InB2Sb3 (space group Cc), vacant Sb site (Va_{Sb}), growth conditions giving the lowest defect formation energy | ML-r2SCAN+rVV10 with HSE06 band edges (remark: further charges may be stable) | ΔHf (EF = E_VBM + Eg/2): 2.05 eV
SrZr0.75Sn0.25O3/LaScO3 on K0.5Ag0.5TaO3(001) | an ML model of a dielectric-dependent hybrid+SOC (remark: this method failed a lab check) | CBM of LaScO3 relative to SrZr0.75Sn0.25O3: 0.48 eV
amorphous Si67Ta17Al16 oxide | ML-r2SCAN (remark: a learned potential made the glass) | static relative permittivity: 5.41
C12H14N2 (space group P21) | ML-r2SCAN | bulk elastic modulus: 10.2 GPa
amorphous Y-Ti-Ta-P-O (cation ratio Y:Ti:Ta:P = 29:28:23:20) | ML-r2SCAN with HSE06's shift (remark: a learned potential made the glass; this method failed a lab check) | estimated Tauc band gap: 4.45 eV
Mg2Cd6CuO9 (space group P2/c), (001) surface | ML-r2SCAN | IP: 4.45 eV
La5In2 (space group Ibam) | ML-HSE06 | estimated energy gap: 0.00 eV
V2In5Re6C7 (space group C2/m) | ML-r2SCAN | E_form: -0.03 eV atom⁻¹